Q: What does ML-r2SCAN+rVV10 give for the NiSi2(110)/monolayer InSe contact?
A: The W_ad (unrelaxed) is 0.33 J m⁻².

Q: What does ML-r2SCAN0 give for monoclinic Ba(IO3)2·H2O (P2_1/c)?
A: The total (electronic + ionic) dielectric constant is 8.2.